Estimates, from a fitted model

For each compound: ML-estimated enthalpy of formation from the elements [eV/atom]; ML-estimated Debye temperature θ_D [K]; ML-estimated thermal conductivity [W m⁻¹ K⁻¹]
CsInSiO4: -2.5 310 2.1
MnF5: -2.0 270 2.0
Rb2Pb2O3: -1.4 170 1.1
Ca8Cl3O10: -2.8 420 3.7
Na2H2SO5: -1.7 390 1.6
Cr0.89Re0.11O2: -2.1 640 8
Ba3N2: -0.67 160 1.1
FeIO: -1.1 210 4.4
Ag2TiCl6: -1.3 160 0.47
Cs3Co2BrCl6: -1.7 150 0.69
KLi2Te2RhF14: -2.4 270 0.79
Sr3Mn4Sn4: -0.41 230 2.7
V5O3: -1.7 570 12
ClOSc: -3.3 360 8
Cs2HoPdBr9: -1.5 110 0.47
PdIr2: 0.04 380 110
TlO (#194): -0.78 160 2.0
CuBiTe2: -0.20 160 1.0
NdZr6: -0.05 250 13
Zr2H6S7: -0.8 240 2.8
MgRu: -0.02 360 39
Zr5Se24: -0.80 170 2.0
K2HgPdCl6: -1.4 170 0.64
Na5Tm3Sb2F20: -3.3 310 1.1